Predictions of a model fitted to DFT for materials that may not exist

1. Na2BeSiS4 (I-42m): ML-HSE06 hybrid DFT estimated minimum vertical gap between the valence and conduction bands 4.2 eV
2. O₅SbV (P2₁/c): ML-r²SCAN+U+rVV10 estimated minimum vertical gap between the valence and conduction bands 2.6 eV
3. KVAsS5 (Pm): ML-r²SCAN+rVV10 estimated minimum vertical gap between the valence and conduction bands 0.9 eV
4. Rb2S2 (Pbam): ML-HSE06 hybrid DFT estimated minimum vertical gap between the valence and conduction bands 3.0 eV
5. Li2ZnSnSe4 (C2/c): ML-HSE06 hybrid DFT estimated minimum vertical gap between the valence and conduction bands 2.2 eV
6. Na2ZnSiO4 (Pna21): ML-r2SCAN meta-GGA estimated minimum vertical gap between the valence and conduction bands 3.9 eV
7. PtSnCO6 (P21): ML-HSE06 hybrid DFT estimated minimum vertical gap between the valence and conduction bands 2.9 eV
8. Al₂Bi₂O₇ (Cc): ML-r²SCAN+U estimated minimum vertical gap between the valence and conduction bands 1.8 eV
9. AlB₃F₂O₆Sr (P2₁/c): ML-HSE06 hybrid DFT estimated minimum vertical gap between the valence and conduction bands 7.8 eV
10. Be₂HgSb₆Si₃ (C222): ML-r2SCAN meta-GGA estimated minimum vertical gap between the valence and conduction bands 0.6 eV
11. Ba₄HfO₁₂Ru₃ (R-3m): ML-r2SCAN meta-GGA estimated minimum vertical gap between the valence and conduction bands 0.4 eV
12. N₇Si₃YZr₂ (Pc): ML-r2SCAN meta-GGA estimated minimum vertical gap between the valence and conduction bands 1.0 eV